Properties predicted by machine learning (not calculations)

When R-3m KHoS2(10-14) on P21/c La2Si2O7(011) is calculated with ML-r2SCAN+rVV10 with HSE06 band edges (remark: 4f levels left out), the barrier height for holes going from the film to the substrate is 1.7 eV.
When NiLi6Si2O8 (No. 2) is calculated with ML-r2SCAN+U, the estimated band gap is 3.5 eV.
When Cmcm V2B3(010) on F-43m InAs(100) is calculated with ML-r2SCAN+rVV10 (remark: this method failed a lab check), the W_sep is 3.0 J/m2.
When the Li3PO4(010)–Au(111) interface is calculated with ML-r2SCAN+rVV10 (remark: this method failed a lab check), the W_sep is 0.5 J/m2.